Neural-network predictions for known or invented materials.

(001)-oriented AgBa$_{4}$ surface (I4/mmm, no. 139) | ML-RPBE | ΔE_H (RPBE) -0.47 eV
monolayer PdS2 on NbN(100) | ML-r2SCAN+rVV10 with HSE06 band edges (remark: this method failed a lab check) | n-type Schottky barrier height 0.80 eV
1L bismuth oxychloride contacted by nickel ditelluride | ML-r2SCAN+rVV10 | ideal work of separation (unrelaxed) 0.23 J m⁻²
tetragonal zirconium dihydride (101)/hexagonal silicon nitride (10$\bar{1}$0) interface | ML-r2SCAN+rVV10 with HSE06 band edges (remark: this method failed a lab check) | n-type Schottky barrier height 3.46 eV
Ga4Ge3 (C2/c) | ML-r2SCAN, quasi-harmonic to first order | direction-averaged linear expansion coefficient α$_{L}$(300 K) computed with the r2SCAN functional 11.6 ppm/°C
cubic barium fluoride (110)/α-Co$_{2}$Si (100) junction | ML-r2SCAN+rVV10 (remark: this method failed a lab check) | ideal work of separation (W$_{sep}$) 1.09 J m⁻²
Ru$_{3}$Ca$_{4}$C$_{5}$ (P$\bar{3}$m1, no. 164) | ML-r2SCAN | formation energy from the elements -0.13 eV/atom
Cu$_{2}$RbCsSi$_{8}$O$_{19}$ (P2$_{1}$/m, no. 11) | ML-r2SCAN | predicted VBM–CBM gap 2.05 eV